Ba3P2Se8 (#14), Ca on the Ba site (Ca_Ba), in the growth that favours it most by ML-r2SCAN+rVV10 with HSE06 band edges (remark: further charges may be stable) -> formation energy (EF = Eg/2) 0.43 eV
Ta2RuPtSn2 (#122), Li on the Sn site (Li_Sn), in the growth that favours it most by ML-r2SCAN with HSE06 band edges (remark: further charges may be stable) -> formation energy (EF = Eg/2) 2.47 eV
AgCuAl2S4 (Pc), S vacancy, in the growth that favours it most by ML-r2SCAN+rVV10 with HSE06 band edges (remark: further charges may be stable) -> formation energy (EF = Eg/2) 2.18 eV
aluminum oxide (Al2O3) (#33), Ti on the Al site (Ti_Al), in the growth that favours it most by ML-r2SCAN with HSE06 band edges (remark: further charges may be stable) -> formation energy (EF = Eg/2) 0.18 eV